Approximate values: calculated results with some random noise added.

According to approximate r2SCAN meta-GGA, the dopant segregation energy (interface minus Ge bulk) for substitutional S on Ge or Si sites at the Ge/Si(001) interface (2D concentration of 1.69×10¹⁴ atoms per cm²) equals -0.09 eV.
With approximate HSE06+SOC, the ΔE_seg (bulk reference) for the Si0.5Ge0.5/amorphous Ti0.33(Si,Ge)0.67 interface (sample 4) with Sn in place of Si at site 1 of layer 4 (neighboring atoms: 1 Ge and 3 Si) is 0.07 eV.
In the case of substitutional Sb on the Si site (site 1, 4 Ti and 3 Ge neighbors) in the amorphous Ti0.62(Si,Ge)0.38 contact film on Si0.5Ge0.5 (sample 3), the shift in the Schottky barrier for electrons from approximate HSE06+SOC is -0.06 eV.
Density functional theory with approximate r²SCAN+rVV10 with HSE06 band edges puts the p-SBH for a TiC(100) (Fm-3m)/LiBr(100) (Fm-3m) stack (remark: this method failed a lab check: a barrier's change between two metals on one substrate) at about 2.6 eV.
